Estimates for ideal, clean interfaces

formula  method  remark  W_sep [J m-2]
P4/mmm FePt(101) on Pnma Fe3C(110)  ML-predicted r²SCAN+rVV10  -  4.31
MoO2(100) (P2_1/c) on top of LuPd(110) (Pm-3m)  ML-predicted r²SCAN+rVV10  -  2.68
V3Sb(100) (Pm-3n) on top of SrIn2O4(001) (Pnma)  ML-predicted r²SCAN+rVV10  this method failed a lab check: work of separation  1.95
HfH2(112) (I4/mmm) on top of Mg(10-11) (P6_3/mmc)  ML-predicted r²SCAN+rVV10  -  1.74
TaB2(0001) (P6/mmm) on top of YSi2(001) (I4_1/amd)  ML-predicted r²SCAN+rVV10  -  4.45
Nb3B4(001) (Immm) on top of CuInSe2(110) (I-42d)  ML-predicted r²SCAN+rVV10  this method failed a lab check: work of separation  2.41
Fe3Al(100) (Fm-3m) on top of RbGeI3(100) (Pm-3m)  ML-predicted r²SCAN+rVV10  this method failed a lab check: work of separation  1.19
ScAl3(110) (Pm-3m) on top of Ba2MgWO6(111) (Fm-3m)  ML-predicted r²SCAN+rVV10  this method failed a lab check: work of separation  1.75
IrO2(100) (P4_2/mnm) on top of Bi2Al4O9(010) (Pbam)  ML-predicted r²SCAN+rVV10  this method failed a lab check: work of separation  1.04
ZnAs(001) (Pbca) on top of BaMoO4(101) (I4_1/a)  ML-predicted r²SCAN+rVV10  -  0.47
Zr2InN(0001) (P6_3/mmc) on top of Sm(0001) (P6_3/mmc)  ML-predicted r²SCAN+rVV10  -  2.84
Nd(0001) (P6_3/mmc) on top of BaAg5(11-21) (P6/mmm)  ML-predicted r²SCAN+rVV10  -  1.83
SrSiO3(100) (C2/c) on top of Ca2Al2O5(010) (Ima2)  ML-predicted r²SCAN+rVV10  -  1.11
SrRuO3(100) (Pnma) on top of HfIr3(110) (Pm-3m)  ML-predicted r²SCAN+rVV10  -  3.13
V2GaC(0001) (P6_3/mmc) on top of Bi4Te3(10-14) (R-3m)  ML-predicted r²SCAN+rVV10  this method failed a lab check: work of separation  2.87
VB2(10-12) (P6/mmm) on top of OsP2(101) (Pnnm)  ML-predicted r²SCAN+rVV10  this method failed a lab check: work of separation  3.71
P-3m1 Ti2O(01-11) on Fm-3m RbF(100)  ML-predicted r²SCAN+rVV10  this method failed a lab check: work of separation  0.52
YSi2(11-20) (P6/mmm) on top of W5Si3(100) (I4/mcm)  ML-predicted r²SCAN+rVV10  -  2.22
Ba2Nb5O9(001) (P4/mmm) on top of Sr(10-11) (P6_3/mmc)  ML-predicted r²SCAN+rVV10  -  2.1
Cmcm YGe3(001) on C2/m CuAl(001)  ML-predicted r²SCAN+rVV10  -  2.07
Re(0001) (P6_3/mmc) on top of Te2O5(100) (P2_1)  ML-predicted r²SCAN+rVV10  this method failed a lab check: work of separation  3.22
CuInS2(110) (I-42d) on top of IrP3(110) (Im-3)  ML-predicted r²SCAN+rVV10  -  1.49
P-62m TaN(10-10) on Fm-3m ZrC(100)  ML-predicted r²SCAN+rVV10  -  2.69
Pna21 ZnGeN2(010) on I-42d CaGeN2(110)  ML-predicted r²SCAN+rVV10  -  1.13
Fe3O4(110) (Fd-3m) on top of LaLuO3(001) (Pnma)  ML-predicted r²SCAN+rVV10  this method failed a lab check: work of separation  2.41
BaTiO3(100) (P4mm) on top of KSnAs(10-10) (P6_3mc)  ML-predicted r²SCAN+rVV10  -  1
Mo(111) (Im-3m) on top of Zr5Te4(110) (I4/m)  ML-predicted r²SCAN+rVV10  -  2.07
CuAu(101) (P4/mmm) on top of ZnWO4(110) (P2/c)  ML-predicted r²SCAN+rVV10  this method failed a lab check: work of separation  0.97
Ti3Al(10-10) (P6_3/mmc) on top of InPO4(001) (Cmcm)  ML-predicted r²SCAN+rVV10  this method failed a lab check: work of separation  3.47
Fm-3m Al(100) on Pbam Ru5Si3(110)  ML-predicted r²SCAN+rVV10  -  4.13
W5Si3(100) (I4/mcm) on top of Ta2Si(101) (I4/mcm)  ML-predicted r²SCAN+rVV10  -  3.73
Fd-3m LaNi2(110) on P-3m1 Ti2O(0001)  ML-predicted r²SCAN+rVV10  -  3.86